Output of a DFT surrogate for materials that may not exist (not calculations).

ML-r2SCAN+rVV10 predicts that a Pd(111)/TiSi2(010) (C49 structure) stack (remark: this method failed a lab check) has a W_sep of 4.34 J/m^2.

ML-r2SCAN+rVV10 with HSE06 band edges gives P21/c MoO2(10-1) on Ia-3 La2O3(110) (remark: this method failed a lab check) a Schottky barrier Φ_n of 2.85 eV.

ML-r2SCAN+rVV10 gives amorphous HfAlON (20.3 at.% Hf, 18 at.% Al, 50 at.% O and 11.7 at.% N) (remark: a learned potential made the glass) an E_form of -3.09 eV/atom.

ML-r²SCAN gives AlAs3O9 (#15) a formation enthalpy of -1.63 eV/atom.

ML-r2SCAN+rVV10 predicts that hexagonal ScB2(11-20)/ZrO2(100) (P42/mnm) (remark: this method failed a lab check) has a W_sep of 2.08 J/m^2.

ML-r²SCAN gives SrCNi2Al4 (#38) a formation enthalpy of -0.41 eV/atom.

ML-HSE predicts that a Mg_Al center in Ba2Al8S13 (#6) (remark: further charges may be stable) has an ε(0/-) − E_v of 0.89 eV.

ML-HSE06 on a learned potential's paths gives Si migration by the interstitial mechanism in GdNbSiN4 (Pna21) (charge: 1, path: the easiest) an E_m of 1.06 eV.

ML-r2SCAN with HSE06 band edges predicts that a Se_As center in Sr2Zn2As3 (#12) (remark: further charges may be stable) has an ε(+/0) − E_v of 0.62 eV.

ML-r2SCAN+rVV10 with HSE06 band edges predicts that a HfTe2 contact to single-layer PtSe2 (remark: this method failed a lab check) has a Schottky barrier Φ_n of 0.80 eV.

ML-r2SCANh predicts that melilite-type Pr2Be2GeO7 has a formation enthalpy of -3.07 eV/atom.

ML-r²SCAN predicts that a dilute Ag solute in Ru (P63/mmc) has a solution energy relative to the elemental solute of 2.03 eV.

ML-r2SCAN with HSE06's shift gives amorphous zirconium aluminum hafnium oxide (Zr0.52Al0.27Hf0.21O1.865) (remark: a learned potential made the glass; this method failed a lab check) a predicted Tauc band gap of 5.28 eV.

ML-r²SCAN predicts that the (111) surface of CeAg2Ge2 (I4/mmm) has a H adsorption energy (r2SCAN) of -0.15 eV.

ML-r2SCAN+rVV10 gives RbSbSe3(001) surface (#10) an ionization potential (IP) of 4.64 eV.

ML-r2SCAN+rVV10 gives C6H5O7PSCo2 (#2) an effective mass of electrons of 20.3 m0.

ML-r2SCAN with HSE06 band edges gives an OsO2/BP(001) Schottky junction (remark: this method failed a lab check) a Schottky barrier Φ_n of 1.16 eV.

ML-r2SCAN with HSE06 band edges gives an IrGe/diamond(111) Schottky junction (remark: this method failed a lab check) a Schottky barrier Φ_n of 4.55 eV.

an ML model of a learned potential gives amorphous Sb12Si6S82 a ρ_mass of 2.52 g cm⁻³.

ML-r²SCAN gives MoTa3N4(010) surface (#58) a surface formation energy of 2.70 J/m^2.

ML-r²SCAN predicts that Mg6NbZn2Mo8Pd2(11-22) surface (#187) has a workfunction of 3.98 eV.

ML-r²SCAN predicts that Tm on GaP(001) has a specific interfacial energy of -3.26 J/m^2.

ML-r²SCAN predicts that the a-HfSiO4/crystalline Hf3AlC4 interface (remark: a learned potential made the glass; this method failed a lab check) has an eWF of 3.98 eV.

ML-r2SCAN+U+rVV10 predicts that MgCdCl6 (#163) has a m_h* of 6.5 m0.

ML-r2SCAN, from the Fermi surface predicts that Y2MgZn2 (#127) has an average plasma frequency of 3.58 eV.

ML-r2SCAN+rVV10 predicts that orthorhombic Sb2Se3(100)/ε-GaSe(0001) (remark: this method failed a lab check) has a W_sep of 0.20 J/m^2.

ML-r2SCAN+rVV10 gives amorphous barium aluminum sodium oxide (Ba0.76Al0.15Na0.09O1.03) (remark: a learned potential made the glass) a tensile modulus of 42.3 GPa.

ML-r2SCAN+rVV10 gives amorphous Se75Si17Hf8 oxide (remark: a learned potential made the glass) a mass density ρ_m of 4.21 g cm⁻³.

ML-GGA-PBEsol gives ScIn5S4 (#10) a resistivity ρ at 300 K of 74 micro-ohm cm.

ML-r²SCAN gives Ta2Zn (I4/mmm) a resistivity ρ at 300 K of 20.6 micro-ohm cm.

ML-r²SCAN gives FeRu4 (#166) a shear elastic modulus of 157 GPa.

ML-r²SCAN predicts that MgSc2TeO6(110) surface (#15) (from the bulk band edges) has an ionization potential (IP) of 6.05 eV.